Machine-learning estimates, not calculations

Formula & Theory & Remark & W_sep [J/m^2] \\
\hline
P-31c Ti6O(0001) on Fm-3m ScS(100) & ML-predicted r2SCAN+rVV10 & - & 2.3 \\
cubic HfRu(110)/cubic Nb₃Pt(110) interface & ML-predicted r2SCAN+rVV10 & - & 4.4 \\
ZrSiO₄(100) with a Zn(0001) overlayer & ML-predicted r2SCAN+rVV10 & this method failed a lab check: a work of adhesion's change between two substrates & 0.6 \\
Mg(0001) on GeO2(100) (rutile structure) & ML-predicted r2SCAN+rVV10 & this method failed a lab check: a work of adhesion's change between two substrates & 2.1 \\